# ML estimates (not simulated directly)

Q: What does ML-BEEF-vdW, on RPBE's structures give for the (041) surface of Zr6PtC4 (Cmcm)?
A: The adsorption energy ΔE_ads of CO calculated with the BEEF-vdW functional is -2.5 eV.

Task: estimate the ML model of the study of adsorption in HSE06 (starting from r²SCAN's structures) result for the CoCrN2 (100) surface (I-42d).
Answer: ΔE_H* (HSE06) -0.8 eV

Task: estimate the ML-RPBE result for the Re4Tc12OsPt3C3N (11-20) surface (R3m).
Answer: RPBE ΔE_ads(*N) -1.2 eV

Q: What does an ML model of the study of adsorption in HSE06 (starting from r²SCAN's structures) give for the Sc9Fe2P2Se3N3 (121) surface (I4/m)?
A: The energy of adsorption of CO from the Heyd–Scuseria–Ernzerhof (HSE06) functional is -2.2 eV.

Q: What does ML-RPBE give for the (010) surface of Mn2PdTe6 (Pnnm)?
A: The RPBE adsorption energy of COOH is 0.4 eV.

Task: estimate the ML model of the study of adsorption in HSE06+D4 (starting from r²SCAN's structures) result for the (010) surface of SiGeTe2Pb2O12 (P-1).
Answer: CO adsorption energy (HSE06+D4) -0.3 eV

Q: What does an ML model of the study of adsorption in HSE06 (starting from r²SCAN's structures) give for the Fe4Co2GeSi (110) surface (P-4m2)?
A: The ΔE_N* (HSE06) is -0.7 eV.

Task: estimate the ML model of the study of adsorption in HSE06+D4 (starting from r²SCAN+rVV10's structures) result for the (010) surface of Ag2HgGeTe3S (Cm).
Answer: ΔE_ads of S (HSE06-D4) 0.3 eV